# Predictions of a model fitted to DFT for real and hypothetical materials

Crystal & Space group & Method & Quasi-static Q_LSPR (−ε1/ε2) at 633 nm \\
\hline
YSc2Mo2 & P4/mbm & ML-DFT-r2SCAN & 0.04 \\
V3Ni12Ga & P4/mmm & ML-DFT-r2SCAN & 0.18 \\
Sr18MgSb12PdPt3 & P4/mmm & ML-DFT-r2SCAN & 0.00 \\
Mg12TiIn3Ni2Pd6 & P3 & ML-DFT-r2SCAN & 0.48 \\
TaTiW & Pm-3n & ML-DFT-r2SCAN & 0.06 \\
Ti3In & Pm-3n & ML-DFT-r2SCAN & 0.25 \\
Ti2Ni3Rh2 & C2/m & ML-DFT-r2SCAN & 0.00 \\
Ni2Pt & C2/m & ML-DFT-r2SCAN & 0.63 \\
Hf4Ag4Sc3 & R-3m & ML-DFT-r2SCAN & 0.15 \\
Hf5Ru6In & Immm & ML-DFT-r2SCAN & 0.00 \\
LaY2Rh2 & Cmcm & ML-DFT-r2SCAN & 0.03 \\
AlGaCoNi3Rh2 & F-43m & ML-DFT-r2SCAN & 0.24 \\
Y3Co2Zn4 & P-6m2 & ML-DFT-r2SCAN & 0.49 \\
Ag2Cu2Ga3 & C2/m & ML-DFT-r2SCAN & 0.82 \\
SrPd8Si4 & I4/mmm & ML-DFT-r2SCAN & 0.31 \\
V8Ta2Ir & C2/m & ML-DFT-r2SCAN & 0.10 \\
Ta5W6Mo & Immm & ML-DFT-r2SCAN & 0.17 \\
Sc5GeAl2 & Pbam & ML-DFT-r2SCAN & 0.13 \\
ZrPd3Zn2 & P4/mmm & ML-DFT-r2SCAN & 0.60 \\
CaFe2 & P6_3/mmc & ML-DFT-r2SCAN & 0.26 \\
Fe4Pd3 & I4/mmm & ML-DFT-r2SCAN & 0.39 \\
Y5InZn2 & I4/mcm & ML-DFT-r2SCAN & 0.55 \\
Ba15Sc2Zn3Bi10 & P4/mbm & ML-DFT-r2SCAN & 0.00 \\
ScTe5 & Cmcm & ML-r²SCAN+D4 & 0.16 \\